# Machine-learning estimates for real and hypothetical materials

With ML-HSE06, we obtain for NaZn2AgPb2Cl10 in C2/c an estimated SOC-corrected band gap of 3.88 eV.
With ML-HSE06, we obtain for Cs1 K1 S3 Si1 in #12 an estimated SOC-corrected band gap of 3.96 eV.
Calculations on PuY7 in Fm-3m with ML-r2SCAN yield a cohesive energy of the solid of 3.94 eV atom⁻¹.
Calculations on Dy2 Ga6 La4 Mg1 in #38 with ML-r2SCAN yield an abs. cross section per particle volume (small sphere in water, 400–700 nm) of 16.9 μm²/μm³.
With ML-r2SCAN, we obtain for Fe51Ca25W9Si15 metallic glass (at.%) (remark: a learned potential made the glass) an average CN of 11.5.
Calculations on Al1 Hf1 Pd1 Pt1 in #216 with ML-r2SCAN yield an imaginary dielectric function ε2 (interband only) at 3 eV of 7.9.
With ML-HSEsol, we obtain for BaPbTi2O6 in I4mm a net spin moment of 0.000 μB/atom.
Calculations on Ba3 In1 Pt2 in #160 with ML-r2SCAN yield an elastic stiffness C13 of 10 GPa.
Calculations on Mg3 Rh2 Sc2 in #12 with ML-r2SCAN yield a Poisson ratio (ν) of 0.341.
Calculations on Mn3Fe13Ni2 in P213 with ML-r2SCAN yield a λ × ρ0 of 19.1 ×10⁻¹⁶ Ω m².
With ML-r2SCAN, we obtain for Cu1 Ga1 Pd2 in #123 an average speed of sound of 2.77 km/s.
Calculations on KCoMn2O6 in P-31m with ML-r2SCAN+U yield an estimated min. direct gap of 2.61 eV.